Formula	Space group	Method	Vibrational Helmholtz free energy at 200 K [meV per atom]
TiPNO7	Cmc2_1	ML-r²SCAN	91
C18H16N2O2	P-1	ML-r²SCAN+rVV10	201
AgCoGe	P-62m	ML-r²SCAN	2
VCaBr3	Pnma	ML-r²SCAN+U	-7
L21 SnVCo2	-	ML-r²SCAN	16
HfTiGa8	Pmma	ML-r²SCAN	2
CuErSnSe3	Pnma	ML-r²SCAN	-15
Mg2PbBr6	P-31m	ML-r²SCAN+rVV10	-14
Mg4SrNi3F16	Cm	ML-r²SCAN	44
ZrAgKSeO2	P2_1/m	ML-r²SCAN	18
PdZr5Sb3	P6_3/mcm	ML-r²SCAN	0
HoLiBa3O6	C2/m	ML-r²SCAN	26
Ti2BaO5	Cmcm	ML-r²SCAN	53
AuCo2Ge	Fm-3m	ML-r²SCAN	4
CuErBaSe3	Pnma	ML-r²SCAN	-10
CaAg2GeSe4	I222	ML-r²SCAN+rVV10	-14